PdTiP in Pnma, neutral Va_Ti defect, μ_Ti at the Ti-rich limit
functional: ML-r2SCAN
defect formation enthalpy ΔHf: 1.94 eV